# Learned estimates of DFT results for possibly hypothetical materials (not first-principles results)

* YMg7SiPt7 (#84): ML-r2SCAN shear modulus G 42.5 GPa
* Zr6ScAl2Te4 (P2/m): ML-r2SCAN shear modulus G 45.5 GPa